Properties predicted by machine learning (not calculations).

With ML-r2SCAN+rVV10, we obtain for Bi(0001) on MgAl2O4(001) (spinel structure) (remark: this method failed a lab check) a work of separation (WoS) of 0.31 J m⁻². Calculations on a neutral Al vacancy defect in Y2RhAl [P4/mmm] (Al-rich) with ML-r2SCAN meta-GGA yield a defect formation energy of 1.38 eV. With ML-r2SCAN+rVV10, we obtain for rhombohedral PdCoO2(0001) deposited on hexagonal WC(11-20), coincidence cell 3 (remark: this method failed a lab check) a work of interfacial separation of 5.55 J m⁻². With ML-r2SCAN meta-GGA, we obtain for Ca4Ti5Ge3Sb2 [P4/mmm] a shear elastic modulus of 41.2 GPa. Calculations on NbO(PO4) [Cmcm] with ML-HSE06 hybrid DFT yield a predicted bandgap of 4.08 eV. With ML-r2SCAN+rVV10, we obtain for RbAuTe2 [P4/mbm] a bulk elastic modulus of 23.5 GPa. With ML-r2SCAN+rVV10 with HSE06 band edges, we obtain for tetragonal SrHCl(001) on top of hexagonal WS2(0001) a barrier height for holes going from SrHCl to WS2 of -1.51 eV. With ML-r2SCAN meta-GGA, we obtain for Sc3Pd7Pt2 [P21] a predicted bandgap of 0.00 eV. Calculations on Ga0.91Ta0.09O1.59 glass with an ML model of a learned potential yield a mass per unit volume of 4.68 g/cm3. Calculations on WOS7Br5 [Pcca] with ML-r2SCAN+rVV10 yield a mh of 6.6 m₀. Calculations on La7Mg7CoO14F9 [P-421m] with ML-r2SCAN meta-GGA yield a high-frequency dielectric constant ε∞ of 3.53. Calculations on the (100) surface of MgBe2Se3 [Cmc21] with ML-r2SCAN+rVV10 yield a valence band maximum below the vacuum level of 6.65 eV.